formula  symmetry  system  theory  ionisation energy [eV]
(001)-oriented LiSeO4·5H2O surface  P-1  from the bulk band edges  ML-HSE06  8.21
(11-20)-oriented Zn2Ca2As2O surface  P6_3/mmc  from the bulk band edges  ML-HSE06  4.12
NaAlSe2  I-42d  (101) surface, from the bulk band edges  ML-r2SCAN+rVV10  5.55
(001)-oriented NiSO4 surface  Cmcm  from the bulk band edges  ML-HSE06  7.43
(001)-oriented Y2CoS2O14Te2 surface  P-1  from the bulk band edges  ML-r2SCAN+U  6.69
(0001)-oriented Sb2SnTe4 surface  R-3m  from the bulk band edges  ML-HSE06  4.68
(11-1)-oriented VSc2Te4 surface  C2/m  from the bulk band edges  ML-HSE06  5.17
(010)-oriented CoFe3CaF13 surface  P1  from the bulk band edges  ML-r2SCAN+U  8.00
(201)-oriented HfAuNaO3 surface  Pmma  from the bulk band edges  ML-HSE06  5.44
(001)-oriented TcAsO2F8 surface  P2_1/c  from the bulk band edges  ML-HSE06  11.13
C14H28N12O10  P-1  (01-1) surface, from the bulk band edges  ML-HSE06  6.68
(100)-oriented HfPbBa2O6 surface  Fm-3m  from the bulk band edges  ML-HSE06  5.64
Fr9Tl3SiGe3Te12  P21  (001) surface, from the bulk band edges  ML-r²SCAN  3.64
(001)-oriented La2O6Se surface  C2/c  from the bulk band edges  ML-HSE06  6.40
CrTaO4  P42/n  (001) surface, from the bulk band edges  ML-HSE06  7.47
(10-1)-oriented CuCs4Si2S7 surface  P-1  from the bulk band edges  ML-HSE06  4.67
(001)-oriented Mg3Sb2 surface  P4_2/nmc  from the bulk band edges  ML-r²SCAN  4.63
(102)-oriented Ni4Ti3As4 surface  I-42m  from the bulk band edges  ML-r²SCAN  4.75
(0001)-oriented Na2SnS2 surface  P-3m1  from the bulk band edges  ML-HSE06  3.22
(10-2)-oriented BeKAs surface  C2/m  from the bulk band edges  ML-r2SCAN+rVV10  3.50
GeAs2O7  P-1  (010) surface, from the bulk band edges  ML-HSE06  10.98
Ag3In2(VO4)3  C2/c  (010) surface, from the bulk band edges  ML-r²SCAN  6.53
Mg2CO4  Imma  (001) surface, from the bulk band edges  ML-r²SCAN  7.32
(100)-oriented Ga4TlSe2S3 surface  Pnma  from the bulk band edges  ML-HSE06  5.98
(010)-oriented NbCu2Ba2F12 surface  P-1  from the bulk band edges  ML-r2SCAN+U  5.14
(101)-oriented AlSr2N2F surface  Pnma  from the bulk band edges  ML-r²SCAN  2.36
(11-1)-oriented HgLi4TeO6 surface  C2  from the bulk band edges  ML-HSE06  6.56
(010)-oriented Mn2IF3 surface  Pc  from the bulk band edges  ML-r2SCAN+U  6.01
Al2GaAg2Te2Se3  Cc  (010) surface, from the bulk band edges  ML-HSE06  5.46
(0001)-oriented Cd4NaP3 surface  R-3m  from the bulk band edges  ML-HSE06  2.84
(103)-oriented TlCsGeBr2Cl2 surface  I4mm  from the bulk band edges  ML-HSE06  5.05
(001)-oriented CuCaBaO3 surface  C2/m  from the bulk band edges  ML-HSE06  2.53